ML estimates for materials that may not exist.

formula; theory; remark; electron injection barrier [eV]
ErPt3 on ZnSe(001); ML-r2SCAN with HSE06 band edges; "this method failed a lab check; 4f levels left out"; 1.0